Estimated by a model fitted to DFT

With estimated HSE06, we obtain for the Mg–vacancy pair moving on the C sublattice in 3C-SiC (q=-2) a migration barrier of 4.82 eV.